Estimated by a model fitted to DFT

{"compound": "Ta2GaC(0001)/InSe(0001) (P63/mmc) junction", "method": "ML-predicted r2SCAN+rVV10", "remark": "this method failed a lab check: work of separation", "ideal work of separation (W_sep) [J m⁻²]": 1.87}
{"compound": "SrTl(110)/Cu2HgGeS4(001) junction", "method": "ML-predicted r2SCAN+rVV10", "remark": "this method failed a lab check: work of separation", "ideal work of separation (W_sep) [J m⁻²]": 1.16}